ML-r2SCAN+rVV10 and r2SCAN predicts that F3 Nb1 O1 [No. 5] has an elastic stiffness C11 of 62 GPa. ML-r2SCAN+rVV10 predicts that Ac5 O1 Te4 [No. 87] has an elastic stiffness C11 of 103 GPa. ML-r²SCAN gives Ag1 Au3 Sc1 [No. 8] an elastic stiffness C11 of 185 GPa. ML-r²SCAN predicts that Mg2 Mn2 Pd3 [No. 166] has an elastic stiffness C11 of 171 GPa. ML-r²SCAN gives S1 Se5 Te2 Zn8 [No. 6] an elastic stiffness C11 of 107 GPa. ML-r2SCAN+rVV10 gives Ag2 As2 Ca1 Sr1 [No. 164] an elastic stiffness C11 of 145 GPa. ML-r²SCAN predicts that As2 Ba1 Ni1 Rh1 [No. 129] has an elastic stiffness C11 of 155 GPa. ML-r2SCAN+rVV10 predicts that Cs2 I6 Te1 [No. 225] has an elastic stiffness C11 of 18 GPa. ML-r²SCAN gives Mg2 Pt3 Sc3 [No. 193] an elastic stiffness C11 of 157 GPa. ML-r²SCAN predicts that Co1 Ge2 Mn1 Sc1 [No. 198] has an elastic stiffness C11 of 182 GPa. ML-r2SCAN+rVV10 gives Bi1 F1 Nb2 O6 [No. 74] an elastic stiffness C11 of 286 GPa. ML-r²SCAN gives Hf3 K4 S14 [No. 15] an elastic stiffness C11 of 47 GPa. ML-r²SCAN gives Y3Ir5B2 [P4/mbm] an elastic stiffness C11 of 311 GPa. ML-r²SCAN predicts that C15H22O2 [No. 5] has an elastic stiffness C11 of 20 GPa. ML-r²SCAN gives InScSi [P4/nmm] an elastic stiffness C11 of 115 GPa. ML-r2SCAN+U predicts that Ca1 Fe1 Mn1 O5 Sr1 [No. 5] has an elastic stiffness C11 of 221 GPa. ML-r²SCAN predicts that B2 Ni3 Zr1 [No. 191] has an elastic stiffness C11 of 402 GPa. ML-r²SCAN gives B2 Ca1 Cu2 O6 [No. 121] an elastic stiffness C11 of 262 GPa. ML-r2SCAN+rVV10 and HSE06 predicts that Cl1 Nb1 Te1 [No. 160] has an elastic stiffness C11 of 122 GPa. ML-r²SCAN gives Ba2 La1 O6 Pt1 [No. 25] an elastic stiffness C11 of 189 GPa. ML-r2SCAN+U predicts that LiMn2O3 [P1] has an elastic stiffness C11 of 222 GPa. ML-r²SCAN gives Bi3 Sb3 Th5 Ti5 [No. 67] an elastic stiffness C11 of 141 GPa. ML-r²SCAN gives Ba3Zn6C4TeO20 [C2/m] an elastic stiffness C11 of 129 GPa. ML-r²SCAN predicts that C1 Nb6 Rh1 [No. 200] has an elastic stiffness C11 of 403 GPa. ML-r²SCAN predicts that Y3Co2CuGe9 [I4mm] has an elastic stiffness C11 of 171 GPa. ML-r2SCAN+rVV10 predicts that Al2 P4 Sr3 [No. 58] has an elastic stiffness C11 of 87 GPa. ML-r²SCAN gives H3 Lu2 O9 P3 [No. 176] an elastic stiffness C11 of 32 GPa. ML-r²SCAN predicts that Ca3 Ti2 Zn4 [No. 12] has an elastic stiffness C11 of 71 GPa. ML-r²SCAN predicts that LuMoO4Cl [C2/m] has an elastic stiffness C11 of 141 GPa. ML-r²SCAN gives Mg4 Mn9 Ni3 Ti8 [No. 139] an elastic stiffness C11 of 174 GPa. ML-r²SCAN predicts that AlSb3Pd12 [Immm] has an elastic stiffness C11 of 213 GPa. ML-r²SCAN gives Al1 Au2 Zn1 [No. 194] an elastic stiffness C11 of 193 GPa.